| Compound | Space group | Case | Theory | Remark | Result |
|---|---|---|---|---|---|
| monoclinic ScSi3C3N | Pm, No. 6 | - | ML-r2SCAN | - | hole effective mass 1.01 mₑ |
| triclinic Sn2O2ICl2 | P-1, No. 2 | (001) surface plane | ML-r2SCAN+rVV10 | - | surface energy per unit area 0.12 J m⁻² |
| monoclinic Ta7Cu49MoW2 | C2/m, No. 12 | (100) surface plane | ML-r2SCAN | - | surface energy per unit area 1.88 J m⁻² |
| crystalline WN on amorphous HfO2 | - | - | ML-r2SCAN | a learned potential made the glass | unrelaxed W_sep 2.61 J m⁻² |
| cubic MgTe2 | Pa-3, No. 205 | Al dopant on a Te site | ML-HSE06 | further charges may be stable | (1-/0) charge transition level above the VBM 0.90 eV |
| CaPb3–β-Ga2O3(010) interface | - | - | ML-r2SCAN | - | interfacial energy per unit area (γ_int) -0.17 J m⁻² |
| glassy P15S71Zr14 | - | - | ML-r2SCAN+rVV10 | a learned potential made the glass | formation energy per atom (E_form) -0.59 eV per atom |
| HfSe2 monolayer supported on IrTe2 | - | - | ML-r2SCAN+rVV10 with HSE06 band edges | this method failed a lab check | n-type barrier height 0.30 eV |
| monoclinic Ba3P2Se8 | P21/c, No. 14 | Fr dopant on a Ba site | ML-r2SCAN+rVV10 with HSE06 band edges | further charges may be stable | (1-/0) charge transition level above the VBM 0.34 eV |
| CaSO4(010) on AlGaAs2(100) [zincblende (110)] | - | - | ML-r2SCAN+rVV10 with HSE06 band edges | - | ΔEv (film relative to the substrate) -4.14 eV |
| orthorhombic MnZr7O16 | Cmmm, No. 65 | - | ML-HSE06 | - | formation energy -3.28 eV per atom |
| GaAs/Hg0.1875Zn0.8125S0.375Se0.625 heterostructure grown on GaP(001) | - | - | ML-HSE06 with spin–orbit coupling | this method failed a lab check | ΔEv (first layer relative to the second layer) 0.91 eV |
| amorphous Ta66Al19Nb15 oxide | - | - | ML-r2SCAN with HSE06's shift | a learned potential made the glass; this method failed a lab check | predicted optical band gap (Tauc) 4.53 eV |
| Sr3SiO5(110) on a TiAlN2(001) [rock salt (100)] substrate | - | - | ML-r2SCAN+rVV10 | this method failed a lab check | ideal work of separation 1.47 J m⁻² |
| cubic Li2CaSi | P-43m, No. 215 | - | ML-r2SCAN | - | isotropic average of the lattice thermal conductivity tensor at 300 K without isotopic disorder (phonon Boltzmann equation, r2SCAN meta-GGA) 3.10 W/(m K) |
| glassy As35Nb36S13Se16 | - | - | ML-r2SCAN+rVV10 | a learned potential made the glass | gravimetric density 5.72 g/cm³ |
| ZrSe2 monolayer supported on Rh(110) | - | - | ML-r2SCAN+rVV10 | - | unrelaxed work of adhesion 1.81 J m⁻² |
| La2Zr2O7(110) on a NaYS2(0001) substrate | - | - | ML-r2SCAN+rVV10 | this method failed a lab check | ideal work of separation 0.78 J m⁻² |
| Pd6Mg2As | P-62m | - | ML-r2SCAN | - | G-modulus 35.6 GPa |
| orthorhombic HgTa2O6 | Pmmm, No. 47 | - | ML-r2SCAN | - | G-modulus 76 GPa |
| Ba2Ho(ScO3)2Br | P21/m | at 300 K | ML-r2SCAN | - | isotope-pure lattice thermal conductivity (LTC) 2.80 W/(m K) |
| YAu–AlN(0001) interface | - | - | ML-r2SCAN | - | interfacial energy per unit area (γ_int) 1.32 J m⁻² |
| rhombohedral Si6B7Sb7H36 | R3m, No. 160 | - | ML-DD-r2SCANH | - | predicted band gap Eg 4.65 eV |
| hexagonal Sr3Ir(CN)3 | P63/m, No. 176 | N-site vacancy | ML-DD-RSH-CAM | further charges may be stable | (1-/0) charge transition level above the VBM 1.49 eV |